Surrogate-model predictions

| Crystal | Space group | Case | Method | Remark | Result |
|---|---|---|---|---|---|
| zinc-blende GaAs | F-43m | nearest-neighbour pair of a single Zn atom replacing Ga and interstitial Ga | ML-estimated HSE06 | - | binding energy (positive if they attract) (between neutral defects) 1.93 eV |
| CuAu-type InGaAs2 | - | Na_Ga-Be_i complex, an ordered alloy | surrogate HSE06 | - | binding energy (positive if they attract) (Fermi level at mid-gap) 1.72 eV |
| β-Ga2O3 | - | Mg on Ga's site next to Mo on Ga's site | ML-predicted HSE06 | - | charge-neutral pair binding energy 2.84 eV |
| hexagonal La2O3 | - | Sc replacing a La atom paired with a Si_La substitution | ML-HSE06 | - | neutral-state association energy 0.16 eV |
| zinc-blende GaSb | - | Te_Sb-C_i complex | ML-estimated HSE06 | shallow levels aren't counted | transition level above valence band (+1/-1) 0.39 eV |
| o-HfO2 | Pca21 | Be_Hf-Mg_Hf pair | surrogate HSE06 | - | stabilization energy of the pair in Be_Hf(0) + Mg_Hf(0) → Be_Hf–Mg_Hf(0) 1.94 eV |
| GeO2 | P42/mnm | +2 state of C on the O site paired with a O vacancy, rutile | estimated HSE06 | - | migration barrier 2.66 eV |
| wurtzite ZnO | - | Mg on Zn's site next to Zr on Zn's site | ML-predicted HSE06 | - | stabilization energy of the pair in Mg_Zn(0) + Zr_Zn(+2) → Mg_Zn–Zr_Zn(+2) 0.02 eV |
| wurtzite GaN | - | nearest-neighbor pair of a H interstitial and interstitial Ga | ML-estimated HSE06 | shallow levels aren't counted | transition level for +2/0 relative to the VBM 2.55 eV |
| zinc-blende GaP | F-43m | 1NN complex of Li at an interstitial site with the Sn-on-Ga substitution | ML-predicted HSE06 | - | binding energy associated with Sn_Ga(+1) + Li_i(+1) → Sn_Ga–Li_i(+2) -0.36 eV |
| SiGe, ordered as zinc blende (the real alloy is random) | - | nearest-neighbor pair of nitrogen at a germanium site and gallium at a silicon site | ML-estimated HSE06 | shallow levels aren't counted | location of ε(0/-1) above the valence band edge 0.89 eV |
| monoclinic ZrO2 | - | arsenic on the zirconium site paired with an extra, interstitial beryllium atom | ML-HSE06 | - | energy lowering upon pairing, As_Zr(-1) + Be_i(+2) → As_Zr–Be_i(+1) 1.35 eV |
| InGaZnO4 | P2/m | nearest-neighbour pair of the Mg_Ga substitutional defect and W occupying one Ga site, an ordered alloy | estimated HSE06 | shallow levels aren't counted | E(+2/+1) − E_VBM 2.36 eV |
| rutile SnO2 | - | N on O's site next to interstitial Be | ML-estimated HSE06 | shallow levels aren't counted | transition level above valence band (+6/+2) 0.22 eV |
| Al2O3 | - | Re_int [+2], θ-phase | surrogate HSE06 | - | diffusion barrier 1.38 eV |
| cubic BN | - | Ga occupying one B site next to the B monovacancy | surrogate HSE06 | - | binding energy of the neutral pair 0.65 eV |
| α-quartz SiO2 | - | first-neighbour pair formed by P occupying one Si site and interstitial Li | ML-estimated HSE06 | shallow levels aren't counted | energy of the +2/0 transition above the valence band top 4.31 eV |
| ZnTe | F-43m | Hf migration by the interstitial mechanism, zinc-blende, charge 0 | ML-predicted r2SCAN | - | migration barrier 1.31 eV |
| bixbyite In2O3 | - | interstitial F next to interstitial N | ML-HSE06 | - | energy gain upon F_i(-1) + N_i(+1) → F_i–N_i(0) 0.84 eV |
| SiC | P63mc | +1 state of Ta on interstitial sites, 4H | estimated HSE06 | - | long-range migration barrier 2.24 eV |
| YOF | - | diffusing Cr interstitials with charge +3, rhombohedral | surrogate r2SCAN | - | migration enthalpy 2.01 eV |
| wurtzite AlN | P63mc | first-neighbour pair formed by substitutional Zn on the Al site and the As-on-N substitution | ML-estimated HSE06 | - | reaction energy gain for As_N(+2) + Zn_Al(0) → As_N–Zn_Al(+2) 2.26 eV |
| zircon, ZrSiO4 | - | La_Si-Sr_Si complex | ML-estimated HSE06 | - | pair binding energy (La_Si(-1) + Sr_Si(0) → La_Si–Sr_Si(-1)) 0.91 eV |
| β-Si3N4 | P63/m | 1NN complex of Se on the N sublattice with P substituting for N | estimated HSE06 | - | pair binding energy (P_N(0) + Se_N(+1) → P_N–Se_N(+1)) 0.07 eV |